Estimates, from a fitted model

Columns: ML-estimated thermal conductivity [W/m·K]; ML-estimated highest phonon frequency [cm⁻¹]; ML-estimated melting point [K]
Mg<sub>1.49</sub>Tm<sub>0.001</sub>W<sub>0.509</sub>O<sub>4</sub>, 3.61 940 1548
IO, 2.23 660 456
Ir<sub>0.7</sub>Hf<sub>0.307</sub>Se<sub>2</sub>, 3.83 260 1605
Ir<sub>0.02</sub>Re<sub>0.98</sub>O<sub>3</sub>, 92 880 1605
CuTi<sub>1.97</sub>Co<sub>0.03</sub>S<sub>4</sub>, 2.26 400 1489
MnP<sub>0.92</sub>As<sub>0.08</sub>Se<sub>3</sub>, 5.6 500 1060
CaH<sub>4</sub>SeO<sub>6</sub>, 1.37 2500 712
Cs<sub>3</sub>AsSe<sub>4</sub>, 0.61 290 873
InAs<sub>0.04</sub>P<sub>0.96</sub>, 26.9 320 1278
Rb0.05Na0.95F, 8.5 280 1189
Fe3Mn2O4, 3.96 530 1615
orthorhombic ZnIn<sub>2</sub>O<sub>4</sub> (Pnma), 10.1 630 2057
RbSbC<sub>2</sub>N<sub>2</sub>Cl<sub>2</sub>F<sub>6</sub>, 0.71 1700 372
hexagonal VSeS (P6<sub>3</sub>/mmc), 3.18 400 1237
TlH<sub>6</sub>C<sub>4</sub>O<sub>6</sub>F, 1.08 3100 438
KTbSe2, 2.67 180 1717